ML estimates for known or invented materials

Formula	Space group	Functional	ω$_{p}$ [eV]
La2Ru3Si	P63/mmc	ML-r2SCAN meta-GGA	3.24
CaZr$_{4}$C$_{2}$Bi	P$\bar{6}$m2	ML-r2SCAN meta-GGA	3.44